Approximate values from a learned model for real and hypothetical materials.

| crystal | space group | case | method | work function Φ [eV] |
|---|---|---|---|---|
| orthorhombic TiTaNi | Fddd | (103) surface plane | ML-r2SCAN meta-GGA | 4.2 |